Machine-learned estimates follow: all values approximate what the named method would give, and none is a calculation or measurement. Some random noise has been added.

For substitutional phosphorus on the Se site directly beside a single silicon atom replacing W in WSe₂ monolayer, the association energy (energy released on pairing, with all species neutral) expected from estimated HSE06 is about 0.8 eV.
System: Mn on Al's site next to interstitial Cu in theta-Al2O3 (C2/m); functional: estimated HSE06; binding energy (positive means attraction) for neutral pair from neutral constituents: 1.4 eV.
We report the estimated HSE06 binding energy (positive if they attract) (between neutral defects) for the (Ti_i + Nb_Ge) complex in rutile GeO2 as 0.2 eV.
When F on O's site next to Fe on Ge's site in rutile GeO2 (P42/mnm) is treated with estimated HSE06, the pairing energy (> 0 is attractive) for neutral defects is 3.84 eV.
